All results below come from a machine-learned surrogate that estimates what the named method would give; none is a calculation or measurement. Some random noise has been added.

The surrogate r2SCAN bulk-to-interface transfer energy (dopant energy at the best interface site minus that in the semiconductor) for an interstitial Nb atom at the interface of Si(110) with an overlayer of HfOs (relaxed from COD 1523505) (remark: an idealized interface) is about -2.32 eV.
With surrogate r2SCAN, the segregation energy (minimum dopant energy over interface sites minus its energy within the semiconductor) for vanadium at an interstitial site sitting between the Yb3Ge5 film and the Si(111) surface (remark: an idealized interface) is -0.83 eV.
For the C_i defect at the interface between Sc and Ge(001) (remark: an idealized interface), the surrogate r2SCAN interfacial dopant segregation energy is -3.0 eV.
Surrogate r2SCAN puts the interfacial segregation energy for the W interstitial at an interface site in the Pt3Si/SiGe(001) stack (remark: an idealized interface) at -3.12 eV.
Based on surrogate r2SCAN, the segregation energy (negative when the best interface site is more stable than a site inside the semiconductor) for substitutional Ga at the W (bcc)/Si(001) interface (remark: an idealized interface) is estimated at -1.24 eV.
The energy of segregation (dopant at the optimal interface site minus dopant in the semiconductor) for In on a host lattice site at the plane of contact between V3Ge (relaxed from COD 1538974) and Si(110) (remark: an idealized interface), according to surrogate r2SCAN, is -1.27 eV.
Next is the O interstitial located at the Si(110)/YGe boundary (remark: an idealized interface), where surrogate r2SCAN puts the segregation energy (negative when the best interface site is more stable than a site inside the semiconductor) at about -1.20 eV.
The surrogate r2SCAN functional places the interfacial dopant segregation energy for interstitial Co sitting between the Y (hcp) film and the Si(110) surface (remark: an idealized interface) at about -2.3 eV.
This section concerns an interstitial vanadium atom at an interface site in the amorphous Sc0.8Y0.2O1.5/Si(001) stack (remark: an idealized interface; a learned potential made the glass), whose segregation energy (negative when the best interface site is more stable than a site inside the semiconductor) in surrogate r2SCAN is about -0.12 eV.
The surrogate r2SCAN number for the minimum segregation energy (interface minus semiconductor interior, at the most favourable site) of the F interstitial at the plane of contact between amorphous Ho2Si2O7 and Si(001) (remark: an idealized interface; a learned potential made the glass) is -1.9 eV.
Result for interstitial Hf sitting between the Al film and the SiGe(001) surface (remark: an idealized interface), surrogate r2SCAN level, interfacial segregation energy (energy at the preferred interface site, taking the semiconductor interior as zero): about -3.5 eV.
Density functional theory with surrogate r2SCAN puts the dopant segregation energy (best interface site relative to the semiconductor interior, negative if the interface is preferred) for the Na_i defect at an interface site in the amorphous CaO/Si(001) stack (remark: an idealized interface; a learned potential made the glass) at -2.1 eV.
At the surrogate r2SCAN level, the dopant segregation energy (best interface site relative to the semiconductor interior, negative if the interface is preferred) for an extra Nb atom between lattice sites at the plane of contact between NbGa3 and SiGe(001) (remark: an idealized interface) is -2.0 eV.
For a system consisting of N occupying one Si site in the interfacial region of V3Ge (relaxed from COD 1538974)/Si(001) (remark: an idealized interface), the surrogate r2SCAN dopant segregation energy (best interface site relative to the semiconductor interior, negative if the interface is preferred) is -3.53 eV.
In the case of substitutional Te at the buried interface of NbGe2-covered Si(110) (remark: an idealized interface), the segregation energy per dopant atom from surrogate r2SCAN is about -2.07 eV.
For C substituting for Si at the Si(001) face beneath a layer of TiB (remark: an idealized interface), we find the surrogate r2SCAN segregation energy (minimum dopant energy over interface sites minus its energy within the semiconductor) to be -1.3 eV.
The predicted best-site segregation energy (interface minus semiconductor interior) for the Y3Si5/Ge(111) heterointerface hosting a single O interstitial (remark: an idealized interface), using surrogate r2SCAN, is -3.4 eV.
